{"compound": "Fe", "space_group": "P63/mmc", "system": "isolated Co impurity", "method": "ML-r2SCAN", "dissolution energy from the elemental solute [eV]": 0.00}
{"compound": "Nb3Sn", "space_group": "Pm-3n", "system": "(210) surface", "method": "ML-r2SCAN+rVV10", "work function [eV]": 4.21}
{"compound": "Ba5P3H", "space_group": "P63/mcm", "method": "ML-r2SCAN", "effective mass of electrons [m_0]": 0.82}
{"compound": "In0.25Al0.75As0.4375Sb0.5625/Zn0.625Mg0.375S0.25Te0.75 heterostructure, strained to GaSb (001)", "method": "ML-HSE06 with spin–orbit coupling", "remark": "this method failed a lab check", "valence band lineup (first layer measured from the second layer) [eV]": 0.62}
{"compound": "AlAs/Al0.9375Ga0.0625As0.8125P0.1875 heterostructure, strained to GaAs (001)", "method": "ML-HSE06 with spin–orbit coupling", "remark": "this method failed a lab check", "conduction band lineup (second layer measured from the first layer) [eV]": -0.06}
{"compound": "Ga0.3125In0.6875As/Al0.5625Ga0.4375As0.25Sb0.75 heterostructure, strained to InP (001)", "method": "ML-HSE06 with spin–orbit coupling", "remark": "this method failed a lab check", "conduction band lineup (second layer measured from the first layer) [eV]": 1.09}
{"compound": "SrMg2Al2Zn4Ag12", "space_group": "P4/mmm", "method": "ML-r2SCAN", "shear elastic modulus [GPa]": 24.2}
{"compound": "body-centered tetragonal In(101)/orthorhombic Ti9Se2(010) interface", "method": "ML-r2SCAN+rVV10", "remark": "this method failed a lab check", "W_sep [J/m^2]": 1.67}
{"compound": "Rb2NpBr4", "space_group": "P63/mmc", "method": "ML-HSE06", "predicted VBM–CBM gap [eV]": 0.38}
{"compound": "cubic SrTiO3(110)/tetragonal ZnSnP2(101) interface", "method": "ML-r2SCAN+rVV10 with HSE06 band edges", "valence band lineup (film measured from the substrate) [eV]": -2.56}
{"compound": "orthorhombic AuSn4(010)/fcc Au(110) interface, lattice match 3", "method": "ML-r2SCAN+rVV10", "remark": "this method failed a lab check", "W_sep [J/m^2]": 1.82}
{"compound": "(110) Li4HgSb3 surface", "space_group": "Im-3m", "method": "ML-r2SCAN", "work function [eV]": 4.01}
{"compound": "Co2Mo6C3SeS7", "space_group": "Amm2", "method": "ML-r2SCAN+rVV10", "predicted VBM–CBM gap [eV]": 0.00}
{"compound": "KYPoSe", "space_group": "R-3m", "method": "ML-r2SCAN+rVV10", "effective mass of electrons [m_0]": 0.55}
{"compound": "MgPtO3", "space_group": "P21/c", "method": "ML-r2SCAN", "compression modulus [GPa]": 186}
{"compound": "amorphous gallium-sulfur (19 at.% Ga and 81 at.% S)", "method": "an ML model of a learned potential", "dens. [g/cm3]": 2.47}
{"compound": "Ni2CuGa2", "space_group": "P4/mbm", "method": "ML-r2SCAN", "free-carrier plasma frequency [eV]": 5.30}
{"compound": "amorphous hafnium-zinc-antimony-tellurium (27 at.% Hf, 14 at.% Zn, 12 at.% Sb and 47 at.% Te)", "method": "ML-r2SCAN+rVV10", "remark": "a learned potential made the glass", "dens. [g/cm3]": 7.73}
{"compound": "Al8CuAg7Te4Se12", "space_group": "P21/c", "system": "Te-on-Se antisite, in the growth that favours it most", "method": "ML-r2SCAN+rVV10 with HSE06 band edges", "remark": "further charges may be stable", "formation energy with the Fermi level at midgap [eV]": 0.01}
{"compound": "a-Si33.3La2.1O54.3N10.3", "method": "an ML model of a learned potential", "dens. [g/cm3]": 2.64}
{"compound": "hexagonal Zr(10-11)/orthorhombic YF3(010) interface", "method": "ML-r2SCAN+rVV10 with HSE06 band edges", "remark": "this method failed a lab check", "barrier height Φ_Bn [eV]": 2.77}
{"compound": "GaSb/In0.5Al0.5As0.3125Sb0.6875 heterostructure, strained to In0.625Al0.375As (001)", "method": "ML-HSE06 with spin–orbit coupling", "remark": "this method failed a lab check", "valence band lineup (first layer measured from the second layer) [eV]": 0.32}
{"compound": "ordered ZnTe0.75S0.25", "space_group": "P-43m", "system": "Zn vacancy hopping, ion charge: 2, path: the easiest", "method": "ML-r2SCAN+rVV10 on a learned potential's paths", "migration energy barrier [eV]": 1.03}
{"compound": "fcc Ag(100)/cubic ZrOS(100) interface", "method": "ML-r2SCAN+rVV10", "remark": "this method failed a lab check", "W_sep [J/m^2]": 1.26}
{"compound": "RuIrSn", "space_group": "P63/mmc", "method": "ML-r2SCAN", "predicted VBM–CBM gap [eV]": 0.00}
{"compound": "film of Ni(111) on WO3(−101)", "method": "ML-r2SCAN+rVV10 with HSE06 band edges", "barrier height Φ_Bn [eV]": 0.00}
{"compound": "orthorhombic AuSn4(010)/cubic ZnGa2O4(100) interface", "method": "ML-r2SCAN+rVV10 with HSE06 band edges", "remark": "this method failed a lab check", "barrier height Φ_Bn [eV]": 0.53}
{"compound": "(001) BiFe(TeO3)3 surface", "space_group": "P212121", "system": "from the bulk band edges", "method": "ML-r2SCAN+U", "VBM depth below vacuum [eV]": 6.07}
{"compound": "Ge–Hf0.8Ti0.2O1.22N0.52 interface", "method": "ML-r2SCAN with hybrid band edges", "remark": "a learned potential made the glass; this method failed a lab check", "ΔE_c (insulator relative to the semiconductor) [eV]": 1.52}
{"compound": "(010) Sr5Bi3H36C24Br9 surface", "space_group": "P-1", "system": "from the bulk band edges", "method": "ML-r2SCAN+rVV10", "VBM depth below vacuum [eV]": 5.63}
{"compound": "Ti2Zn4TcIr6Pt5", "space_group": "P4/mmm", "method": "ML-r2SCAN", "shear elastic modulus [GPa]": 117}
{"compound": "cubic NaF(100)/perovskite GdScO3(001) interface", "method": "ML-r2SCAN+rVV10 with HSE06 band edges", "remark": "4f levels left out", "valence band lineup (film measured from the substrate) [eV]": -3.88}